At the ML-r²SCAN+rVV10 with HSE06 band edges level, cubic cesium zirconium chloride (100) covered by indium monoselenide (0001) (P63/mmc), lattice match 2 shows an E_v(InSe) - E_v(Cs2ZrCl6) of 1.23 eV. At the ML-r2SCAN level, monoclinic Lu7Er8SbO16(O2)8 (Cm, no. 8) shows a B_0 of 173 GPa. According to ML-r²SCAN+rVV10 on a learned potential's paths, magnesium diffusion via vacancies in tetragonal MgAl2SnAs4 (I-42m, no. 121) (ion charge: 2, path: the easiest) has an E_mig of 1.49 eV. At the ML-r²SCAN+rVV10 level, orthorhombic Rb2SnTe4 (Pnma, no. 62) shows a CBM effective mass of 0.42 m_e.